Estimates from a network trained on simulations for materials that may not exist

With ML-HSE06, we obtain for K2PbCu2 [P21/c] a predicted energy gap of 0.60 eV.
Calculations on Cs2KPaS4 [P2/m] with ML-HSE06 yield a predicted energy gap of 2.63 eV.
Calculations on Rb3Ge7I16Cl3 [Fdd2] with ML-HSE06 yield a predicted energy gap of 2.11 eV.
Calculations on AcMo(VO4)2 [P-3] with ML-HSE06 yield a predicted energy gap of 2.19 eV.
With ML-HSE06, we obtain for NaAl2CuSe5S2 [Cccm] a predicted energy gap of 2.05 eV.
Calculations on Li2CaMgN2 [P1] with ML-HSEsol yield a predicted energy gap of 3.01 eV.
Calculations on SrH3IO6 [R3] with ML-HSE06 yield a predicted energy gap of 4.69 eV.
With ML-HSE06, we obtain for Sr3Pd4Ge4 [C2/m] a predicted energy gap of 0.00 eV.
With ML-GW (G0W0@r2SCAN), we obtain for K2NaScO3 [Cmme] a predicted energy gap of 5.49 eV.
Calculations on Ca8P4IF3 [R-3m] with ML-HSE06 yield a predicted energy gap of 2.15 eV.
With ML-HSE06, we obtain for MgZnSi2O6 orthopyroxene a predicted energy gap of 6.00 eV.
Calculations on Mn3Si2S2 [R-3m] with ML-HSE06 yield a predicted energy gap of 0.00 eV.
With ML-HSE06, we obtain for In10Cu3Ni2W5O20 [Pm] a predicted energy gap of 0.00 eV.
Calculations on Ba3SbAs [Cmce] with ML-HSE06 yield a predicted energy gap of 1.01 eV.
Calculations on SbAg5Rh6 [Cmmm] with ML-HSE06 yield a predicted energy gap of 0.00 eV.
With ML-HSE06, we obtain for Hf7MoO16 [P1] a predicted energy gap of 2.89 eV.